The numbers that follow are not calculations or measurements: all are machine-learned estimates of what the specified method would give. Some random noise has been added.

For reference, the estimated r²SCAN+rVV10 relaxed work of separation (impurity left on the energetically preferred surface) for Sn(100) on β-silicon nitride-structured Si3N4(0001) with 2.7 atoms of O per square nanometre where the two meet (remark: this method failed its lab check) is 1.1 J m-2.
With the estimated r2SCAN meta-GGA functional, the work of separation after relaxation for baddeleyite-structured HfO2(111) coated with NiAl(110), with H at a coverage of 0.15 ML at the boundary (remark: not checked against measurements) works out to about 0.9 J m-2.
Using estimated HSE06 hybrid DFT, we find that the Eb (neutral pair from neutral constituents, energy cost of separating the pair) for a defect pair of a Te-for-O substitution and a S interstitial defect in tetragonal SrTiO₃ is 1.05 eV.
What does estimated r²SCAN+rVV10 give for the relaxed separation work of Sn(100) on tetragonal zirconia-structured ZrO2(001) with a sheet density of 1.1e15 F atoms per cm² between them (remark: this method failed a lab check: a work of adhesion's change between two substrates)? 1.3 J m-2.
The table lists the estimated HSE06 hybrid DFT association energy (neutral defects, positive means attraction) for a S_i-Nb_Cu pair in cuprite (Cu2O) as about 3.9 eV.
For the relaxed work of separation for the Pd(001)/rutile-structured TiO2(110) boundary decorated with 0.14 ML of H (remark: this method failed a lab check: a work of adhesion's change between two substrates), the estimated r²SCAN+rVV10 value is 1.4 J m-2.
Checked the estimated HSE06 hybrid DFT binding energy Eb for neutral pair from neutral constituents (> 0 is attractive) for As on N's site next to P on Si's site in beta-Si3N4 (P63/m) and got 1.2 eV.
As for Cu(001) on 4H-structured SiC(11-20) with 6.5 atoms of Mn per square nanometre where the two meet (remark: this method failed its lab check), the work of adhesion (energy per area to part the interface into relaxed surfaces, leaving the impurity where the energy is lower) with estimated r²SCAN+rVV10 comes out at about 3.2 J m-2.
In this work, the segregation energy (final minus initial energy as the dopant leaves the semiconductor interior for the best interface site) for Ag at an interstitial site at the plane of contact between GdSi (FeB type) and Si(110) (remark: an idealized interface) at the estimated r2SCAN meta-GGA level is -2.7 eV.
This section concerns a complex of an interstitial Ni atom and an interstitial Li atom (Ni_i–Li_i) in C-type yttrium oxide, whose pair binding energy for neutral pair from neutral constituents (energy released on pairing) in estimated HSE06 hybrid DFT is about 0.94 eV.
Using estimated r2SCAN meta-GGA, we find that the segregation energy (energy change on moving the dopant from inside the semiconductor to its most stable interface site) for Al at an interstitial site in the interfacial region of La/Si(111) (remark: an idealized interface) is -3.4 eV.
